Estimates, from a fitted model

# ML-estimated volume per atom V₀ [Å³]; ML-estimated shear modulus [gigapascals]; ML-estimated heat of formation [eV/atom]; ML-estimated bulk modulus [GPa]
Br₂CN₂Sr₂: 23.1, 14, -1.57, 39.1
B₅Be₆KLi₂O₁₅: 9.87, 44, -2.82, 59
H₉C₆IN₂Cl₂: 12.83, 5.1, -0.14, 10.3
AlBBaO₄: 14.14, 34, -3.25, 83
Ti(WO3)2: 10.94, 100, -2.43, 224
N₉Sc₅Si₃: 11.32, 110, -1.79, 190
IS₃Zn: 26.4, 10, -0.38, 18.8
Ge₁₂S₁₃Sc₂: 21.1, 27, -0.61, 44.3
Au₂Eu₂Si₅: 19.18, 46, -0.53, 93
neodymium iron oxide Nd₂Fe₄O₉: 12.40, 64, -2.45, 150
KMo3I7 [P-31c]: 36.2, 6.4, -0.61, 14.0
hafnium bismuth carbide Hf₂BiC₂: 16.64, 60, -0.67, 107
NaSbSF10: 14.95, 6.5, -2.21, 14.9
La3CuSiSe7: 25.0, 29, -1.65, 59
GePd₅: 14.68, 47, -0.31, 175
NiH₆Au₁.₇K₀.₃C₄N₆: 13.43, 9, 0.15, 15.6
Na2BBr2Cl5F2O9: 17.53, 7.3, -0.63, 14.0
CaInBO4 [Pnma]: 11.96, 48, -2.70, 120
Al₁.₈CaGe₂Ni₀.₂: 21.0, 38, -0.44, 65
Ba₃CaN₄Si: 19.21, 30, -1.10, 69
InLuMg₄ intermetallic: 23.5, 23, -0.21, 48.0
BrF₇Ni₂Sr₂: 14.75, 31, -3.01, 68
Br₃C₂Ce₃: 24.9, 20, -1.51, 36.7
Cl₆Na₂O₃Ta₂: 21.7, 11, -2.15, 20.3